La2MnPd3 intermetallic (Fmmm); ML-r2SCAN meta-GGA; plasma energy ħω_p 2.7 eV
Ca2Bi3Pd15Pt10Au10 (Pmmn); ML-r2SCAN meta-GGA; E_form -0.2 eV per atom
ekanite (Ca2ThSi8O20), substitutional Ti impurity at the Th site; ML-r2SCAN with HSE06 band edges (remark: further charges may be stable); donor level (0/1+) above Ev 0.9 eV
Ca2La2CoCu2 intermetallic (R3m); ML-r2SCAN meta-GGA; bulk modulus B0 28 GPa
amorphous Co77Hf17P6; ML-r2SCAN meta-GGA (remark: a learned potential made the glass); energy of formation -0.1 eV per atom
calcium yttrium palladium nitride Ca3Y7Pd2N8 (P2); ML-DFT (PBEsol); modulus of rigidity (G) 67 GPa
Ba6ZnCo5Si6O24 (P1); ML-r2SCAN+U; E_form -2.8 eV per atom
PdSn on diamond(001); ML-r2SCAN meta-GGA; γ_int 4.7 J/m^2
YBr2Cl (C2/m); ML-r2SCAN+rVV10; hole effective mass 1.7 m₀
Dy3NiSn3 intermetallic (C2/m), (010) surface; ML-r2SCAN meta-GGA; work function φ 4.0 eV
TiCoAl (Pnma), Ti and Co on each other's sites, charge: 0; ML-r2SCAN meta-GGA; ΔE for site exchange of a nearby atom pair 1.6 eV
Ba3PuO6 (P21/c), (010) surface; ML-r2SCAN meta-GGA; ionization energy 4.2 eV
largely disordered LaY gate on a-HfO2, with 4.5 interfacial O atoms per nm²; ML-r2SCAN meta-GGA (remark: a learned potential made the glass); unrelaxed Wad 4.0 J/m^2
Ti4NbC4 (I4/m), (001) surface; an ML model of the study of adsorption in HSE06 (starting from r2SCAN's structures); E_ads of CO (HSE06) -3.2 eV
tantalum niobium tin oxide TaNbSnO7 (C2/m); an ML model of an optimally tuned hybrid with spin-orbit coupling; estimated band gap 4.7 eV
Al0.5In0.5As–Al0.25Ga0.75As0.0625Sb0.9375 heterointerface, coherently strained to (001)-oriented GaSb; ML-HSE06 with spin–orbit coupling (remark: this method failed a lab check); band offset CBM(Al0.25Ga0.75As0.0625Sb0.9375) − CBM(In0.5Al0.5As) 0.5 eV
Mo solute in Ru at 500 K; ML-r2SCAN meta-GGA; Gibbs energy of GB segregation -0.2 eV
silver gold bromide Ag4AuBr (P4/mmm); ML-r2SCAN meta-GGA; E_form -0.1 eV per atom
Rh(111) on NaCl(110) (rock salt structure); ML-r2SCAN+rVV10 with HSE06 band edges; n-type barrier height 2.8 eV
tin sulfide SnS2 (P6_3mc), substitutional In impurity at the Sn site, under the most favorable growth conditions for the defect; ML-r2SCAN+rVV10 with HSE06 band edges (remark: further charges may be stable); E_form (EF at midgap) 0.9 eV
lithium aluminum silicide LiAl2Si (Fm-3m), (110) surface; ML-RPBE; E_ads of CH3 (RPBE) 0.6 eV
a-Hf0.7Ti0.3O1.45N0.36/MoTe2 monolayer heterojunction; ML-r2SCAN with hybrid band edges (remark: a learned potential made the glass; this method failed a lab check); electron injection barrier 0.9 eV
NiAl (110)/orthorhombic perovskite-type NaTaO3 (001); ML-r2SCAN+rVV10 with HSE06 band edges; n-type barrier height 0.1 eV
sodium yttrium tin oxide NaYSnO4 (Pmc2_1), (010) surface; an ML model of the study of adsorption in HSE06+D4 (starting from r2SCAN's structures); E_ads of OH (HSE06+D4) 1.5 eV
nickel vanadium oxide Ni2V2O7 (C2/c), (11-1) surface, from the bulk band edges; ML-HSE06 hybrid DFT; ionization energy 8.5 eV
PtAu2In2Bi2 intermetallic (P1); ML-r2SCAN+rVV10; bulk modulus B0 85 GPa
Zn (0001)/fluorite-type PbF2 (110); ML-r2SCAN+rVV10 with HSE06 band edges; n-type barrier height 2.1 eV
strontium titanium molybdenum oxide Sr2TiMoO6 (C2/m), neutral vacant Mo site, in the molybdenum-rich limit; ML-r2SCAN meta-GGA; defect formation energy 3.3 eV
SrYAuSe2S (Cmcm), (001) surface; an ML model of the study of adsorption in HSE06 (starting from r2SCAN's structures); hybrid-DFT (HSE06) adsorption energy for *H 0.8 eV
Pt (100)/GeSe monolayer contact; ML-r2SCAN+rVV10; work per unit area to rigidly separate the interface 3.0 J/m^2
stannite Cu2BeSnS4, substitutional F impurity at the S site, under the most favorable growth conditions for the defect; ML-r2SCAN with HSE06 band edges (remark: further charges may be stable); E_form (EF at midgap) 1.8 eV
Zn (Im-3m), dilute Pt impurity; ML-r2SCAN meta-GGA; E_sol relative to the pure solute element -1.2 eV